Machine-learning estimates, not calculations

Crystal & Method & Interface separation energy [J/m²] \\
\hline
BaAu$_2$O$_4$(110) [I4$_1$/a]/YAlO$_3$(110) [Pnma] & ML-r2SCAN+rVV10 & 1.56 \\
Pa-3 PtAs2(110) on Fm-3m Li2Se(110) & ML-r2SCAN+rVV10 & 0.98 \\